In0.5Ga0.5As/Al0.8125Ga0.1875As on InP(001)
functional: ML-HSE06+SOC
remark: this method failed a lab check
VBO (In0.5Ga0.5As relative to Al0.8125Ga0.1875As): 0.29 eV

InxGa1−xAs (x = 0.75)/GaAs1−xSbx (x = 0.4375) heterojunction on InAs(001)
functional: ML-HSE06+SOC
remark: this method failed a lab check
VBO (In0.75Ga0.25As relative to GaAs0.5625Sb0.4375): -0.37 eV

In0.5625Al0.4375As0.4375P0.5625/Si1−xGex (x = 0.625) heterojunction on GaAs(001)
functional: ML-HSE06+SOC
remark: this method failed a lab check
VBO (In0.5625Al0.4375As0.4375P0.5625 relative to Si0.375Ge0.625): -0.65 eV

GaAs1−xPx (x = 0.4375)/AlxGa1−xAs (x = 0.8125) heterojunction on AlAs(001)
functional: ML-HSE06+SOC
remark: this method failed a lab check
VBO (GaAs0.5625P0.4375 relative to Al0.8125Ga0.1875As): 0.37 eV

ZnxCd1−xSe (x = 0.375)/GaAs1−xPx (x = 0.125) heterojunction on Ge(110)
functional: ML-HSE06+SOC
remark: this method failed a lab check
VBO (Zn0.375Cd0.625Se relative to GaAs0.875P0.125): -0.62 eV

GaN/In0.1875Ga0.8125N on In0.125Al0.875N(0001)
functional: ML-HSE06+SOC
remark: this method failed a lab check
VBO (GaN relative to In0.1875Ga0.8125N): -0.27 eV

In0.875Al0.125As0.125P0.875/Zn0.375Cd0.625Se on InP(001)
functional: ML-HSE06+SOC
remark: this method failed a lab check
VBO (In0.875Al0.125As0.125P0.875 relative to Zn0.375Cd0.625Se): 0.37 eV

AlxGa1−xP (x = 0.6875)/AlxGa1−xP (x = 0.3125) heterojunction on Ge(110)
functional: ML-HSE06+SOC
remark: this method failed a lab check
VBO (Al0.6875Ga0.3125P relative to Al0.3125Ga0.6875P): -0.23 eV